Estimates from a network trained on simulations for real and hypothetical materials (not calculations)

ML-r2SCAN run on BiBO3 (space group P6322), (0001) surface finished: ionization energy = 4.91 eV